Predictions of a model fitted to DFT for real and hypothetical materials (not calculations).

With ML-r2SCAN shifted to the HSE06 gap, we obtain for Ruddlesden–Popper Li2CaTa2O7 in Pnma a Δn (long-wavelength limit) of 0.04.